Estimates, from a fitted model

ML-estimated thermal conductivity [W/(m K)]:
HgI₅K₃ | 0.427
Mg₂Ge₀.₃Si₀.₇ | 3.99
CrN₄ (I4̄3m, no. 217) | 11.7
ordered In₀.₆Ga₀.₄N | 31.4
Br₂CCa₂O₃ | 1.77
O₉Si₄Tl₂ | 2.89
Al₂K₅Sb₆ | 0.95
Ag₂Br₃Na | 0.331
AsCsSe₄Sn | 0.54
Mg2PO3F | 3.73
As₂Mg₂Yb | 3.57
ordered Zn₀.₅Cd₀.₅Cl₂ | 1.28
In₁.₉₆Ni₁.₈₆Cu₁.₂₄Se₁.₁₈S₀.₇₂ | 13.7
Cu0.68Ag0.291Tl0.009InTe2 | 1.63
Er₀.₁₆Sc₁.₈₄O₃ | 8.1
Sr6SSe5 (C2/m) | 4.62